SnZn2GeN4(010) slab (space group Pmn2_1) / ML-r2SCAN / E_vac − E_VBM 5.50 eV
PbPtTh (space group F-43m) / ML-r2SCAN+rVV10 / modulus of elasticity in shear 46.4 GPa
Sr2Ge(100) slab (space group Pnma), from the bulk band edges / ML-HSE06 / E_vac − E_VBM 2.33 eV
Cu7FeGa7Hf9(11-20) slab (space group P6_3mc) / ML-r2SCAN+rVV10 / work function φ 4.22 eV